Task: estimate the ML-HSE06 result for Na2Cu2CoTeO6 in C2, monoclinic.
Answer: estimated electronic band gap 2.65 eV

Task: estimate the ML-HSE06 result for C12H9ClN4OS in P-1, triclinic.
Answer: estimated electronic band gap 3.36 eV

Q: What does ML-HSE06 give for C10H16Sb2O8 in P-4m2, tetragonal?
A: The estimated electronic band gap is 4.55 eV.

Task: estimate the ML-DD-r2SCANH with spin-orbit coupling result for ordered Cs0.5Na0.5AgTe in P-3m1, trigonal.
Answer: estimated electronic band gap 1.42 eV

Q: What does ML-HSE06 give for Co2Pt3O8 in Cm, monoclinic?
A: The estimated electronic band gap is 2.38 eV.

Q: What does ML-DD-r2SCANH with spin-orbit coupling give for lanthanum oxyselenide in I4/mmm, tetragonal?
A: The estimated electronic band gap is 3.99 eV.

Task: estimate the ML-HSE06 result for Bi7RhGe8Te20 in P3m1, trigonal.
Answer: estimated electronic band gap 0.77 eV

Q: What does ML-HSE06 give for Al19Zn7P3Se28S3 in P-3m1, trigonal?
A: The estimated electronic band gap is 2.32 eV.

Task: estimate the ML-HSE06 result for Ca2Ni4SbAs3 in P-4m2.
Answer: estimated electronic band gap 0.00 eV

Q: What does ML-HSE06 give for Na4NiF6 in R-3c?
A: The estimated electronic band gap is 6.43 eV.

Task: estimate the ML-HSE06 result for Sr4HfGe3O12 in Im-3m, cubic.
Answer: estimated electronic band gap 4.32 eV

Task: estimate the ML-GW (G0W0 from HSE06) result for ordered CdSe0.5S0.5 in P-4m2, tetragonal.
Answer: estimated electronic band gap 2.27 eV

Task: estimate the ML-HSE06 result for RbBa2TiS4F in I4/mcm.
Answer: estimated electronic band gap 2.70 eV

Task: estimate the ML-HSE06 result for K2SrSnCl6 in R3, rhombohedral.
Answer: estimated electronic band gap 4.63 eV

Task: estimate the ML-G0W0 with spin-orbit coupling result for BaMgSbF in P4/nmm.
Answer: estimated electronic band gap 1.99 eV

Task: estimate the ML-HSE06 result for Rb4Na2SmCrF12 in P1, triclinic (remark: 4f levels left out).
Answer: estimated electronic band gap 5.87 eV